CuAgGa2Se4 (I-42m) by ML-r2SCAN → vm 2.27 km/s